Calculated results with some random noise added

Formula  Symmetry  System  Theory  Remark  Result
ZrHfO$_{4}$  Pc  Mg–N complex (Mg$_{\mathrm{Hf}}$–N$_{\mathrm{O}}$), atomically ordered alloy  approximate DFT-HSE06  -  (-3/-1) transition level below the conduction band 3.14 eV
rock-salt MgO  -  Al–vacancy complex (Al$_{\mathrm{Mg}}$–V$_{\mathrm{O}}$)  approximate DFT-HSE06  at or just beyond a band edge in HSE06  (0/+1) donor level below the conduction band -0.41 eV
α-GaN  -  In–vacancy complex (In$_{\mathrm{Ga}}$–V$_{\mathrm{Ga}}$)  approximate DFT-HSE06  In_Ga–v_Ga can rearrange into a lower defect  (-2/-1) double acceptor level below the conduction band 1.52 eV